# Surrogate-model predictions for known or invented materials

Q: What does ML-r²SCAN+rVV10 give for amorphous Sb44As11Te45 (remark: a learned potential made the glass)?
A: The density is 5.87 g/cm³.

Task: estimate the ML-r²SCAN+rVV10 result for a-Si–C–H (31 at.% Si, 51 at.% C and 18 at.% H, density 2.271 g/cm³) (remark: a learned potential made the glass).
Answer: Young's modulus 178 GPa